Estimates, from a fitted model

For each compound: ML-estimated band-gap energy [eV]; ML-estimated static dielectric constant ε(0); ML-estimated formation enthalpy [eV/atom]; ML-estimated thermal conductivity [W/(m K)]
ZnCrO2: 2.52 11.1 -1.91 6.0
Cu₂ZnSn₀.₂Si₀.₈S₄: 2.52 8.9 -0.68 2.05
CrSe₂: 0.60 16.8 -0.63 7.7
RbMgSb: 1.00 11.2 -0.67 3.01
BaAl₂SiSe₆: 3.19 11.7 -1.24 0.73
KSr₃Si₂O₆ (C2/c): 5.66 10.0 -3.11 1.61
BaY₀.₉₇Ce₀.₀₃AsO: 1.29 21.7 -2.46 1.90
Ce₂Tm₂Sb₆Te₆O₉: 0.65 45.4 -1.84 1.18
Bi₀.₄Y₀.₆OI: 2.49 21.4 -2.15 1.30
Li₀.₄₇₅Ag₀.₀₂₅GePb₁.₇₅S₄: 2.00 35.3 -0.58 0.66
Ba3Gd2Si3Se2O6: 3.17 14.1 -2.84 1.71
Sn0.35Te0.31Pb0.65Se0.69: 0.10 346 -0.43 0.97
Ga₀.₉₈Al₀.₀₂V₄Se₈: 0.17 16.5 -0.86 2.05
KS₃ScSr: 3.17 12.6 -2.16 2.46
Sc₄SnO₇ (Pc): 3.88 22.0 -3.43 3.26
Hg₃PO₄Br: 2.99 12.2 -1.30 1.10